Learned estimates of DFT results for materials that may not exist (not calculations):

Formula; Space group; System; Method; Remark; Trap level Et − Ev (+/0) [eV]
AsBePSn; I2₁2₁2₁; cobalt-on-tin substitution; ML-DD-RSH-CAM; further charges may be stable; 0.01